formula; symmetry; method; energy of formation including the spin-orbit interaction [eV per atom]
Ca9Y3Ag6Pd2Au12; P1; ML-r²SCAN+rVV10; -0.68